Surrogate-model predictions

- theta-alumina [C2/m], Sr replacing Al next to an interstitial C atom: surrogate HSE06 hybrid DFT (remark: shallow levels aren't counted) transition level above valence band (+1/0) 2.37 eV